Estimated by a model fitted to DFT

formula, case, method, remark, transition level above valence band (+2/0) [eV]
ferroelectric orthorhombic HfO2, "nearest-neighbor pair of an extra, interstitial O atom and Te substituting for O", surrogate HSE06, shallow levels aren't counted, 2.21